Compound; Symmetry; Case; Functional; Valence band maximum below the vacuum level [eV]
C14H16Hg2F6N6O8S2; C2/m; (001) surface, from the bulk band edges; ML-r²SCAN+rVV10; 6.6